Formula  Theory  Remark  Metal gate effective work function [eV]
SiO$_{2}$/largely disordered IrSc interface  ML-r2SCAN  a learned potential made the glass; this method failed a lab check  3.48